# Output of a DFT surrogate for known or invented materials (not first-principles results)

When melt-quenched amorphous Sr–As–Se (35 at.% Sr, 28 at.% As and 37 at.% Se) is calculated with ML-DFT (r2SCAN) (remark: a learned potential made the glass), the ε(0) is 14.9.

When melt-quenched amorphous TiNbBaOx (Ti:Nb:Ba = 49:28:23) is calculated with ML-DFT (r2SCAN) (remark: a learned potential made the glass), the ε(0) is 22.2.

We ran ML-DFT (r2SCAN) on melt-quenched amorphous InWSiOx (In:W:Si = 64:20:16) (remark: a learned potential made the glass) and found that its ε(0) is 13.5.

We ran ML-DFT (r2SCAN) on melt-quenched amorphous Zn-Ge-Hf-Ba-O-N (cation ratio Zn:Ge:Hf:Ba = 37:26:25:12, N/(N+O) = 0.5) (remark: a learned potential made the glass) and found that its ε(0) is 15.7.

When melt-quenched amorphous Si–As–Sb–Se (30 at.% Si, 8 at.% As, 8 at.% Sb and 54 at.% Se) is calculated with ML-DFT (r2SCAN) (remark: a learned potential made the glass), the ε(0) is 8.2.

We ran ML-DFT (r2SCAN) on amorphous Sn36Zn33Ga19In12 oxide (remark: a learned potential made the glass) and found that its ε(0) is 14.3.

When amorphous In44Ge28As28 oxide is calculated with ML-DFT (r2SCAN) (remark: a learned potential made the glass), the ε(0) is 11.5.

We ran ML-DFT (r2SCAN) on melt-quenched amorphous ZrScOx (Zr:Sc = 60:40) (remark: a learned potential made the glass) and found that its ε(0) is 23.0.

We ran ML-DFT (r2SCAN) on melt-quenched amorphous BCaOx (B:Ca = 57:43) (remark: a learned potential made the glass) and found that its ε(0) is 8.5.

When melt-quenched amorphous SiAlZrOx (Si:Al:Zr = 49:28:23) is calculated with ML-DFT (r2SCAN) (remark: a learned potential made the glass), the ε(0) is 7.6.

When amorphous As78Al11In11 oxide is calculated with ML-DFT (r2SCAN) (remark: a learned potential made the glass), the ε(0) is 8.5.

We ran ML-DFT (r2SCAN) on melt-quenched amorphous InZnWOx (In:Zn:W = 46:40:14) (remark: a learned potential made the glass) and found that its ε(0) is 16.5.

We ran ML-DFT (r2SCAN) on amorphous Ag40Zr38Al22 oxide (remark: a learned potential made the glass) and found that its ε(0) is 18.1.

We ran ML-DFT (r2SCAN) on melt-quenched amorphous Ge–Se–S (25 at.% Ge, 19 at.% Se and 56 at.% S) (remark: a learned potential made the glass) and found that its ε(0) is 5.89.

We ran ML-DFT (r2SCAN) on amorphous Sc52Hf48 oxynitride with 50% N (remark: a learned potential made the glass) and found that its ε(0) is 24.5.

We ran ML-DFT (r2SCAN) on melt-quenched amorphous TaTiNbOx (Ta:Ti:Nb = 49:39:12) (remark: a learned potential made the glass) and found that its ε(0) is 23.2.

We ran ML-DFT (r2SCAN) on melt-quenched amorphous In-Sn-Ga-O (cation ratio In:Sn:Ga = 59:21:20) (remark: a learned potential made the glass) and found that its ε(0) is 15.1.

When melt-quenched amorphous PAlBSiOx (P:Al:B:Si = 35:26:24:15) is calculated with ML-DFT (r2SCAN) (remark: a learned potential made the glass), the ε(0) is 4.31.

When amorphous Ti64Si24Al12 oxide is calculated with ML-DFT (r2SCAN) (remark: a learned potential made the glass), the ε(0) is 15.5.

We ran ML-DFT (r2SCAN) on melt-quenched amorphous GeSe (atomic ratio Ge:Se = 60:40) (remark: a learned potential made the glass) and found that its ε(0) is 21.5.

We ran ML-DFT (r2SCAN) on melt-quenched amorphous Hf-Y-Al-O-N (cation ratio Hf:Y:Al = 64:23:13, N/(N+O) = 0.5) (remark: a learned potential made the glass) and found that its ε(0) is 21.8.

We ran ML-DFT (r2SCAN) on melt-quenched amorphous Hf–Sb–Se–S (32 at.% Hf, 17 at.% Sb, 47 at.% Se and 4 at.% S) (remark: a learned potential made the glass) and found that its ε(0) is 22.1.

When amorphous Mo36Hf26Zr21Si17 oxide is calculated with ML-DFT (r2SCAN) (remark: a learned potential made the glass), the ε(0) is 13.1.

We ran ML-DFT (r2SCAN) on melt-quenched amorphous gallium aluminum indium oxide (Al/(Ga+Al+In) = 0.22, In/(Ga+Al+In) = 0.21) (remark: a learned potential made the glass) and found that its ε(0) is 11.6.